Approximate values from a learned model for known or invented materials (not calculations).

ML-HSE06 run on ZrMoO3F4 (P1, No. 1) finished: estimated band gap Eg = 4.63 eV
ML-DD-r2SCANH with spin-orbit coupling run on Be4SiN4 (Pc, No. 7) finished: estimated band gap Eg = 6.50 eV
ML-HSE06 run on Rb6Te2O9 (C2/c, No. 15) finished: estimated band gap Eg = 3.39 eV
ML-HSE06 run on V4ScGd3O16 (F-43m, No. 216) finished: estimated band gap Eg = 4.39 eV